Machine-learning estimates, not calculations

Calculations on cubic Mo3Ga(110) grown on cubic GaAs(110) with ML-r²SCAN+rVV10 (remark: this method failed a lab check: work of separation) yield an interface separation energy of 2.66 J/m^2.